Estimates for ideal, clean interfaces

Compound & Method & Remark & Ideal work of separation [J/m2] \\
\hline
ZrSi2-type HfGe$_{2}$(010)/tetragonal TiAl$_{3}$(001) stack & ML-predicted r2SCAN+rVV10 & - & 4.05 \\
C15 MgCu$_{2}$(100)/M-LiTa$_{3}$O$_{8}$(110) stack & ML-predicted r2SCAN+rVV10 & this method failed a lab check: work of separation & 1 \\
P21/c LaTaO4(100) on P-62m CaP(10-10) & ML-predicted r2SCAN+rVV10 & - & 1.35 \\
α-Ta(111)/rhombohedral Ge$_{4}$As$_{2}$Te$_{7}$(0001) stack & ML-predicted r2SCAN+rVV10 & this method failed a lab check: work of separation & 3.35 \\
Os(0001) on Ga2O3(11−20) (corundum structure) & ML-predicted r2SCAN+rVV10 & this method failed a lab check: a work of adhesion's change between two substrates & 2.14 \\
cubic Ir(110)/hexagonal Be(10-11) stack & ML-predicted r2SCAN+rVV10 & - & 5.27 \\
P63/mmc Zr3Al3C5(0001) on Fm-3m LuS(100) & ML-predicted r2SCAN+rVV10 & - & 1.72 \\
hexagonal Sr(0001)/orthorhombic Pt$_{3}$Ge$_{2}$(001) stack & ML-predicted r2SCAN+rVV10 & - & 2.29 \\